- pyrochlore Hg2Ni2SF6: ML-r²SCAN+U shifted to the HSE06 gap direct absorption edge (α = 1 μm⁻¹) 4.09 eV
- Mg2InPN4 [Pmn21]: ML-r²SCAN shifted to the HSE06 gap direct absorption edge (α = 1 μm⁻¹) 3.77 eV
- strontium niobium oxide (Sr5Nb4O15) [P-3c1]: ML-r²SCAN shifted to the HSE06 gap direct absorption edge (α = 1 μm⁻¹) 4.63 eV
- actinium yttrium scandium sulfide (Ac2YScS6) [P21/c]: ML-r²SCAN shifted to the HSE06 gap direct absorption edge (α = 1 μm⁻¹) 3.43 eV
- InAsS3 [R3m]: ML-r²SCAN shifted to the HSE06 gap direct absorption edge (α = 1 μm⁻¹) 2.04 eV
- potassium lithium cobalt hydride (K2LiCoH6) [Fm-3m]: ML-r²SCAN+rVV10 shifted to the HSE06 gap direct absorption edge (α = 1 μm⁻¹) 5.07 eV
- C12H8F3Zr3O [P-1]: ML-r²SCAN+rVV10 shifted to the HSE06 gap direct absorption edge (α = 1 μm⁻¹) 2.30 eV
- Rb2ThBr5Cl [I4mm]: ML-r²SCAN+rVV10 shifted to the HSE06 gap direct absorption edge (α = 1 μm⁻¹) 5.43 eV
- TeH34C33Cl6 [P-1]: ML-r²SCAN+rVV10 shifted to the HSE06 gap direct absorption edge (α = 1 μm⁻¹) 3.35 eV
- lanthanum gallium telluride (LaGaTe2) [Cm]: ML-r²SCAN+rVV10 shifted to the HSE06 gap direct absorption edge (α = 1 μm⁻¹) 1.34 eV
- C8Cs3NOSe2 [P21/c]: ML-r²SCAN+rVV10 shifted to the HSE06 gap direct absorption edge (α = 1 μm⁻¹) 3.16 eV
- CsLaZnS3 [Cmcm]: ML-r²SCAN+rVV10 shifted to the HSE06 gap direct absorption edge (α = 1 μm⁻¹) 3.82 eV
- rubidium scandium cadmium selenide (RbScCdSe3) [Cmcm]: ML-r²SCAN+rVV10 shifted to the HSE06 gap direct absorption edge (α = 1 μm⁻¹) 2.76 eV
- copper calcium molybdenum oxide (CuCaMo2O8) [C2/c]: ML-r²SCAN+U shifted to the HSE06 gap direct absorption edge (α = 1 μm⁻¹) 3.84 eV
- I6H5ClLi6 [Pc]: ML-r²SCAN+rVV10 shifted to the HSE06 gap direct absorption edge (α = 1 μm⁻¹) 5.15 eV
- magnesium indium bismuth fluoride (Mg3InBi2F15) [P1]: ML-r²SCAN shifted to the HSE06 gap with spin–orbit coupling direct absorption edge (α = 1 μm⁻¹) 5.80 eV
- CoCl2·H2O [Pna21]: ML-r²SCAN+U shifted to the HSE06 gap direct absorption edge (α = 1 μm⁻¹) 4.72 eV
- Sn3Te3Se2S [P21/c]: ML-r²SCAN+rVV10 shifted to the HSE06 gap direct absorption edge (α = 1 μm⁻¹) 1.13 eV
- strontium calcium magnesium fluoride (SrCaMg2F8) [P-1]: ML-r²SCAN+U shifted to the HSE06 gap direct absorption edge (α = 1 μm⁻¹) 9.05 eV
- AcBiO2Te [Cmcm]: ML-r²SCAN shifted to the HSE06 gap direct absorption edge (α = 1 μm⁻¹) 2.60 eV
- lanthanum cadmium bismuth oxide (LaCdBi5O10) [P21/c]: ML-r²SCAN shifted to the HSE06 gap direct absorption edge (α = 1 μm⁻¹) 3.39 eV
- barium aluminum vanadium oxide (Ba2AlVO6) [Fm-3m]: ML-r²SCAN shifted to the HSE06 gap direct absorption edge (α = 1 μm⁻¹) 2.82 eV
- K3Cr2P3S12 [P21/c]: ML-r²SCAN+rVV10 shifted to the HSE06 gap direct absorption edge (α = 1 μm⁻¹) 3.10 eV
- Ca2Ta2CrFeO10 [C2/m]: ML-r²SCAN+U shifted to the HSE06 gap direct absorption edge (α = 1 μm⁻¹) 3.48 eV